# A fitted model's guesses for materials that may not exist (not first-principles results)

When V4AlSnC2 in P-6m2 is calculated with ML-r²SCAN, the average sound velocity is 4.8 km/s. When orthorhombic ZnInAsSe in Pmn21 is calculated with ML-r²SCAN, the average sound velocity is 2.5 km/s.